## BaPt (P63/mmc), (10-10) surface
ML-DFT-PBEsol results
electron work function: 1.8 eV

## La3Zn4O12(110) surface (No. 82)
ML-DFT-r2SCAN results
electron work function: 5.6 eV

## bcc palladium(321) surface
ML-DFT-r2SCAN results
electron work function: 5.0 eV

## TiCoPtIn (F-43m), (100) surface
ML-DFT-r2SCAN results
electron work function: 4.3 eV